Estimates for ideal, clean interfaces

- LiC(011) with a SrCl2(110) overlayer: estimated r2SCAN+rVV10 work of separation 0.4 J/m²
- Ta2Se3(10-1) with a Zr2Si(001) overlayer: estimated r2SCAN+rVV10 work of separation 2.1 J/m²
- TiS3(001) with a hexagonal YSi2(10-10) overlayer: estimated r2SCAN+rVV10 (remark: this method failed a lab check: work of separation) work of separation 0.3 J/m²
- Fm-3m Co2MnAl(110) on I4/mcm W5Si3(110): estimated r2SCAN+rVV10 work of separation 4.4 J/m²
- Ba3MgNb2O9(0001) with a K2SO4(100) overlayer: estimated r2SCAN+rVV10 work of separation 1 J/m²
- hexagonal YSi2(10-10) with a Ca(110) overlayer: estimated r2SCAN+rVV10 work of separation 1.7 J/m²
- Im-3m Ta(110) on P-62m CaAgP(10-10): estimated r2SCAN+rVV10 (remark: this method failed a lab check: work of separation) work of separation 3.1 J/m²
- AlF3(10-14) with a CaSO4(001) overlayer: estimated r2SCAN+rVV10 work of separation 0.9 J/m²